Task: estimate the ML-r2SCAN meta-GGA result for Ag₂SnF₆ in P2₁/c, monoclinic.
Answer: hole Fröhlich coupling constant 17.6